Calculated results with some random noise added

Compound	Symmetry	Case	Theory	Result
diamond-cubic Ge	Fd-3m, cubic	Sb(Ge)–N(Ge) pair	approximate hybrid DFT (HSE06)	binding energy (positive if they attract) (Fermi level at the valence band's top) 0.61 eV
ZrSiO₄	I4₁/amd, tetragonal	P(Si)–N(O) pair	approximate hybrid DFT (HSE06)	binding energy (positive if they attract) (Fermi level at mid-gap) 1.16 eV